Task: estimate the ML-r²SCAN result for lithium superoxide (LiO₂) (P2₁/c).
Answer: effective mass of holes 4.6 m_0

Q: What does ML-r²SCAN+rVV10 give for GaSbSe₂Si (P6₃mc)?
A: The effective mass of holes is 0.50 m_0.

Task: estimate the ML-r²SCAN+U result for BaGa₂MgNi₆O₁₄ (C2/m).
Answer: effective mass of holes 3.3 m_0

Q: What does ML-r²SCAN+U give for As₄Cl₃Cu₃F₁₇Rb₂ (C2/m)?
A: The effective mass of holes is 6.8 m_0.

Q: What does ML-r²SCAN give for Mn₂O₆Pb (P3̄1m)?
A: The effective mass of holes is 3.9 m_0.

Task: estimate the ML-r²SCAN result for Ag₂BaS₄Sn (I222).
Answer: effective mass of holes 0.46 m_0

Task: estimate the ML-r²SCAN result for MgTi2O5 (Cmc21).
Answer: effective mass of holes 2.68 m_0

Q: What does ML-r²SCAN+rVV10 give for Br₄LiPbRb (I4mm)?
A: The effective mass of holes is 0.60 m_0.

Task: estimate the ML-r²SCAN result for RbPbVO4 (P21/m).
Answer: effective mass of holes 3.19 m_0

Task: estimate the ML-r²SCAN result for tribarium dinitride (Ba₃N₂) (Ia3̄).
Answer: effective mass of holes 1.93 m_0

Task: estimate the ML-r²SCAN result for MgN₂SrZn (C2/m).
Answer: effective mass of holes 1.18 m_0

Q: What does ML-r²SCAN+U give for InCoF6 (I4/mmm)?
A: The effective mass of holes is 4.8 m_0.

Q: What does ML-r²SCAN+rVV10 give for C₁₂H₂₄N₃O₁₂Tb (R3)?
A: The effective mass of holes is 12.0 m_0.

Task: estimate the ML-r²SCAN result for BaHI3O9 (P21/c).
Answer: effective mass of holes 5.3 m_0

Q: What does ML-r²SCAN give for AlF₆K₂Li (Fm3̄m)?
A: The effective mass of holes is 5.5 m_0.

Task: estimate the ML-r²SCAN result for Gd2W3O12 (Ia-3d).
Answer: effective mass of holes 11.9 m_0

Task: estimate the ML-r²SCAN+rVV10 result for HfLaO₅Sb (P4/mmm).
Answer: effective mass of holes 1.20 m_0

Task: estimate the ML-r²SCAN result for Li6MnCrO10 (R3).
Answer: effective mass of holes 9.6 m_0

Q: What does ML-r²SCAN give for LiNp₃O₁₂Rb₂ (R3̄m)?
A: The effective mass of holes is 5.0 m_0.

Q: What does ML-r²SCAN, averaged at 300 K, over all directions give for Al₃Be₂Cd₂Li₃Se₁₀ (P1)?
A: The mean hole effective mass mh* is 1.42 m_0.

Q: What does ML-r²SCAN give for Ge₄K₂O₇ (P3̄m1)?
A: The effective mass of holes is 2.42 m_0.

Q: What does ML-r²SCAN+rVV10 give for Ag₂Br₃CuI (Pna2₁)?
A: The effective mass of holes is 1.80 m_0.

Task: estimate the ML-r²SCAN+U result for Mn₅NiO₂₄P₆ (R3).
Answer: effective mass of holes 6.1 m_0

Task: estimate the ML-r²SCAN+U result for MgO₄PSc (P4₁).
Answer: effective mass of holes 4.7 m_0

Q: What does ML-r²SCAN+rVV10 give for C₁₂H₁₄Cl₂Ti₂O₂ (C2/c)?
A: The effective mass of holes is 6.7 m_0.

Q: What does ML-r²SCAN give for P₄TmY (P2/c)?
A: The effective mass of holes is 0.54 m_0.

Q: What does ML-r²SCAN give for C7H6ClNO3S (P21/c)?
A: The effective mass of holes is 8.5 m_0.

Task: estimate the ML-r²SCAN result for CoF₅In (I4̄c2).
Answer: effective mass of holes 24.7 m_0

Q: What does ML-r²SCAN give for Ra2MgB6O12 (P-1)?
A: The effective mass of holes is 4.8 m_0.

Task: estimate the ML-r²SCAN+rVV10 result for BiBr₆Ir (C2).
Answer: effective mass of holes 2.16 m_0

Q: What does ML-r²SCAN give for Cs₃Ge₄Na (Cmcm)?
A: The effective mass of holes is 1.46 m_0.

Task: estimate the ML-r²SCAN+U result for Cu(ClO3)2 (P21).
Answer: effective mass of holes 9.6 m_0